Learned estimates of DFT results for possibly hypothetical materials (not calculations).

1. rock-salt indium monotelluride (100)/cubic potassium magnesium fluoride (100) stack: ML-r2SCAN+rVV10 with HSE06 band edges (remark: this method failed a lab check) electron barrier 4.72 eV
2. tetragonal trinickel phosphide (101)/hexagonal perovskite Ba5Ta4O15 (0001) stack: ML-r2SCAN+rVV10 with HSE06 band edges (remark: this method failed a lab check) electron barrier 0.70 eV
3. D03 LaMg3 (111)/trigonal SrMg2As2 (0001) stack: ML-r2SCAN+rVV10 with HSE06 band edges (remark: this method failed a lab check) electron barrier 0.48 eV
4. cubic BaNbO3 (100)/rhombohedral thorium(IV) nitride (0001) stack: ML-r2SCAN+rVV10 with HSE06 band edges (remark: this method failed a lab check) electron barrier 0.41 eV
5. tetragonal yttrium tetraboride (001)/lanthanum niobate (010) [P2/c] stack: ML-r2SCAN+rVV10 with HSE06 band edges (remark: this method failed a lab check) electron barrier 0.61 eV
6. bcc molybdenum (100)/hexagonal aluminum nitride (11-20) stack: ML-r2SCAN+rVV10 with HSE06 band edges (remark: this method failed a lab check) electron barrier 2.59 eV
7. Pm-3m NbO(100) on Pnma LaGaO3(100): ML-r2SCAN+rVV10 with HSE06 band edges (remark: this method failed a lab check) electron barrier 1.47 eV
8. fcc silver (110)/tetragonal HgCdTe2 (001) [zincblende (100)] stack, fit 2: ML-r2SCAN+rVV10 with HSE06 band edges (remark: this method failed a lab check) electron barrier -0.22 eV
9. Pm-3m ScAl3(110) on P212121 KAs(001): ML-r2SCAN+rVV10 with HSE06 band edges (remark: this method failed a lab check) electron barrier 0.54 eV
10. fcc gold (111)/rhombohedral antimony triiodide (0001) stack: ML-r2SCAN+rVV10 with HSE06 band edges (remark: this method failed a lab check) electron barrier 0.42 eV
11. Fm-3m ScSb(100) on R-3c AlF3(01-12): ML-r2SCAN+rVV10 with HSE06 band edges (remark: this method failed a lab check) electron barrier 2.37 eV
12. cubic iridium (100)/rhombohedral calcium cyanamide (01-12) stack: ML-r2SCAN+rVV10 with HSE06 band edges (remark: this method failed a lab check) electron barrier 2.72 eV
13. R-3m Ti8C5(01-12) on F-43m HoAuSn(100): ML-r2SCAN+rVV10 with HSE06 band edges (remark: this method failed a lab check; 4f levels left out) electron barrier 0.11 eV
14. Imma BaAg2(112) on P63/m Si3N4(10-10): ML-r2SCAN+rVV10 with HSE06 band edges (remark: this method failed a lab check) electron barrier 3.62 eV
15. trigonal V6C5 (0001)/antifluorite lithium oxide (111) stack: ML-r2SCAN+rVV10 with HSE06 band edges (remark: this method failed a lab check) electron barrier 5.10 eV
16. CsCl-type NdHg (111)/trigonal gallium phosphate (0001) stack: ML-r2SCAN+rVV10 with HSE06 band edges (remark: this method failed a lab check; 4f levels left out) electron barrier 1.51 eV
17. body-centered tetragonal indium (101)/rhombohedral GST124 (0001) stack: ML-r2SCAN+rVV10 with HSE06 band edges (remark: this method failed a lab check) electron barrier -0.16 eV
18. hexagonal Ti2AlC (0001)/cubic cesium bromide (110) stack: ML-r2SCAN+rVV10 with HSE06 band edges (remark: this method failed a lab check) electron barrier 0.95 eV
19. hcp erbium (10-11)/β-FeSi2 (110) stack: ML-r2SCAN+rVV10 with HSE06 band edges (remark: this method failed a lab check; 4f levels left out) electron barrier 1.16 eV
20. Fm-3m Pd(100) on Fm-3m MnS(100): ML-r2SCAN+rVV10 with HSE06 band edges (remark: this method failed a lab check) electron barrier 1.49 eV
21. hexagonal niobium nitride (10-10)/tetragonal lead titanate (210) stack: ML-r2SCAN+rVV10 with HSE06 band edges (remark: this method failed a lab check) electron barrier 1.10 eV
22. hexagonal rhenium (10-10)/tetragonal cadmium tin arsenide (110) stack: ML-r2SCAN+rVV10 with HSE06 band edges (remark: this method failed a lab check) electron barrier -0.39 eV
23. fcc thorium (100)/tetragonal magnesium fluoride (110) stack: ML-r2SCAN+rVV10 with HSE06 band edges (remark: this method failed a lab check) electron barrier 1.92 eV
24. L12 NbIr3 (100)/rock-salt holmium nitride (100) stack: ML-r2SCAN+rVV10 with HSE06 band edges (remark: this method failed a lab check; 4f levels left out) electron barrier -0.10 eV